Task: estimate the ML-r2SCAN+U+rVV10 result for KCa3MnCd9Cl27 (Amm2) (remark: without LO-TO splitting).
Answer: highest Γ-point phonon frequency 297 cm⁻¹

Task: estimate the ML-r2SCAN+rVV10 result for platinum triiodide (C2/c).
Answer: ΔEf -0.15 eV per atom

Task: estimate the ML-DFT (r2SCAN) result for the (111) surface plane of SnSr2 (Fm-3m).
Answer: VBM depth below vacuum 2.65 eV

Q: What does ML-DFT (r2SCAN) give for FeGaN2 (P-4m2)?
A: The ΔEf is -0.33 eV per atom.

Task: estimate the ML-DFT (r2SCAN) result for Be6Na2O18RaSi5 (Cc).
Answer: optical dielectric constant 2.62

Task: estimate the ML-DD-r2SCANH with spin-orbit coupling result for Mg5Te4S (I-4m2).
Answer: predicted energy gap 3.55 eV

Q: What does ML-r2SCAN+rVV10 give for CCoLa4 (P2/m)?
A: The ΔEf is -0.05 eV per atom.

Task: estimate the ML-DFT (r2SCAN) result for Y3Ti on amorphous HfSiO4 (remark: a learned potential made the glass).
Answer: unrelaxed W_sep 3.38 J m-2

Task: estimate the ML-GW (G0W0@r2SCAN) result for BaV2O6 (C2221).
Answer: predicted energy gap 4.60 eV

Q: What does ML-DFT (r2SCAN) give for the interface between crystalline Nb3HfN4 and amorphous ZrO2 (remark: a learned potential made the glass)?
A: The unrelaxed W_sep is 2.34 J m-2.

Task: estimate the ML-r2SCAN on a learned potential's paths result for Ca interstitial migration in BaCa2O2 (I4_1/amd) (ion charge: 1, path: the easiest).
Answer: migration barrier 0.48 eV

Task: estimate the ML-r2SCAN with HSE06 band edges result for Ta on U's site in Sr3USc2P6 (C2/m) (remark: further charges may be stable).
Answer: (0/−1) level relative to the valence band maximum 0.52 eV

Q: What does ML-r2SCAN+rVV10 with HSE06 band edges give for the N_{Se} defect in HfSe6Zr2 (P-3m1) (remark: further charges may be stable)?
A: The (0/−1) level relative to the valence band maximum is 0.00 eV.

Q: What does ML-r2SCAN+rVV10 give for melt-quenched amorphous GeSbTe (atomic ratio Ge:Sb:Te = 6:3:91) (remark: a learned potential made the glass)?
A: The ΔEf is 0.11 eV per atom.

Q: What does ML-hybrid DFT (HSE06) give for FeO4Rb2Si (Pmn2_1)?
A: The optical dielectric constant is 2.74.

Q: What does ML-DFT (r2SCAN) give for the neutral V_{Pb} defect in O5Pb3Sn (P2_1) (μ_Pb at the Pb-rich limit)?
A: The formation energy is 4.33 eV.